Estimates for ideal, clean interfaces

film of SrHg(110) on SrTiO3(110) by estimated r2SCAN+rVV10 (remark: this method failed a lab check: work of separation) -> work of separation 1.63 J/m²
film of MgCu2(111) on wurtzite CuI(0001)B by estimated r2SCAN+rVV10 (remark: this method failed a lab check: work of separation) -> work of separation 0.89 J/m²